TmPdAs (Pnma) by ML-r2SCAN -> elastic constant (C33) 211 GPa
HfTaCu₆ (P6̄m2) by ML-r2SCAN -> elastic constant (C33) 289 GPa
Sr₃FeO₄ (R3̄c) by ML-r2SCAN+U -> elastic constant (C33) 177 GPa
BaSrZn2Ge2 (P-3m1) by ML-r2SCAN -> elastic constant (C33) 74 GPa